Surrogate-model predictions

Within surrogate r2SCAN+rVV10, an ErMg (110)/ZrPtGe (001) junction is found to have an interfacial work of separation of 3.26 J/m2.